Estimates for ideal, clean interfaces

Fe2B(101) (I4/mcm) on top of NbN(10-11) (P-6m2) by ML-estimated r²SCAN+rVV10 -> work of separation 3.94 J m⁻²
In(101)/Ta2Si(101) stack by ML-estimated r²SCAN+rVV10 (remark: this method has passed no lab check, and failed one on pairs that react) -> work of separation 2.25 J m⁻²
P63/mcm Hf5Al3N(10-10) on P6222 NbGe2(10-10) by ML-estimated r²SCAN+rVV10 -> work of separation 2.92 J m⁻²
PtAl(110) (P213) on top of W(110) (Pm-3n) by ML-estimated r²SCAN+rVV10 -> work of separation 5.03 J m⁻²
CaMg2As2(10-11) (P-3m1) on top of Sr2Sn(001) (Pnma) by ML-estimated r²SCAN+rVV10 -> work of separation 0.75 J m⁻²
Pnnm CuSe2(010) on P4/nmm BiOF(001) by ML-estimated r²SCAN+rVV10 (remark: this method failed a lab check: work of separation) -> work of separation 0.29 J m⁻²
Pm-3m TmTl(110) on Pm-3m Ba3SnO(100) by ML-estimated r²SCAN+rVV10 -> work of separation 1.38 J m⁻²
La2O2S(01-11) (P-3m1) on top of BaS(100) (Fm-3m) by ML-estimated r²SCAN+rVV10 -> work of separation 0.48 J m⁻²